Formula	Symmetry	Functional	Result
K3GaSiO5	Pna21	ML-G0W0 with spin-orbit coupling	predicted E_gap 6.62 eV
La3Si7B2	I4/mmm	ML-r2SCAN	formation enthalpy -0.45 eV atom⁻¹